amorphous Hf36Ti29La26Al9 oxide | ML-r2SCAN with HSE06's shift (remark: a learned potential made the glass; this method failed a lab check) | predicted Tauc gap: 4.50 eV
trigonal N$_{3}$Sc$_{2}$Sm (P-3m1, #164), V$_{N}^{×}$, N-rich | ML-r²SCAN | formation energy: 2.45 eV